Predictions of a model fitted to DFT:

Task: estimate the ML-r2SCAN+rVV10 result for ZrCuTe$_4$Au in #183.
Answer: estimated band gap 0.0 eV

Task: estimate the ML-r2SCAN result for Y5N4 in R-3m.
Answer: estimated band gap 0.0 eV

Q: What does ML-r2SCAN give for Fe$_2$GaAg in #65?
A: The estimated band gap is 0.0 eV.

Q: What does ML-r2SCAN give for Al$_4$Si$_2$Pd$_3$Rh$_2$ in #204?
A: The estimated band gap is 0.0 eV.